{"compound": "Cs5 Na4 O11 Pt1 Ti2(021) slab", "space_group": "#9", "method": "ML-r2SCAN", "surface formation energy [J/m^2]": 0.4}
{"compound": "zinc thiogallate(311) slab", "space_group": "#227", "method": "ML-r2SCAN", "surface formation energy [J/m^2]": 0.5}
{"compound": "Co2 Ge1 Y3", "space_group": "#123", "method": "ML-r2SCAN", "plasma frequency [eV]": 3.2}
{"compound": "amorphous Nb59Ni41 oxynitride with 7% N", "method": "ML-r2SCAN with HSE06's shift", "remark": "a learned potential made the glass; this method failed a lab check", "estimated Tauc optical gap [eV]": 3.7}
{"compound": "amorphous Fe52P31K17 oxide", "method": "ML-r2SCAN+rVV10", "remark": "a learned potential made the glass", "modulus of elasticity [GPa]": 50}
{"compound": "In3 Mg2 Zn1", "space_group": "#8", "method": "ML-r2SCAN", "B0 [GPa]": 48}
{"compound": "Y5MgCrGa2W4", "space_group": "I-4", "method": "ML-r2SCAN", "B0 [GPa]": 92}
{"compound": "As1 Cd1 P1", "space_group": "#33", "system": "interstitial Zn atom", "method": "an ML model of the study of a defect (r2SCAN, against HSE06's band edges)", "remark": "further charges may be stable", "E_f(defect) at EF = (EV + EC)/2 for the most favorable chemical potentials [eV]": 2.3}
{"compound": "monolayer ZrS3 in contact with TiS2", "method": "ML-r2SCAN+rVV10", "unrelaxed interfacial cleavage energy [J/m^2]": 0.3}
{"compound": "La3Se4 on an AlP(001) substrate", "method": "ML-r2SCAN", "γ_int [J/m^2]": 0.8}
{"compound": "O4 Ra1 Sr1 Zr1", "space_group": "#166", "system": "temperature: 300", "method": "ML-r2SCAN", "isotope-pure κph at T = 300 K, averaged over directions (BTE, r2SCAN) [W/mK]": 2.6}
{"compound": "Sc dissolved in Co at 450 K", "method": "ML-r2SCAN", "Gibbs energy of GB segregation [eV]": -0.8}
{"compound": "silver aluminium selenide(102) slab", "space_group": "#122", "method": "ML-r2SCAN", "ionization potential [eV]": 5.9}
{"compound": "Bi1 Mn2 O7", "space_group": "#24", "method": "ML-HSE06", "estimated bandgap [eV]": 1.0}
{"compound": "PtIn2 on β-Ga2O3(001)", "method": "ML-r2SCAN", "γ_int [J/m^2]": 1.5}
{"compound": "La1 Ni4 Si4(001) slab", "space_group": "#87", "method": "ML-r2SCAN", "work function [eV]": 4.0}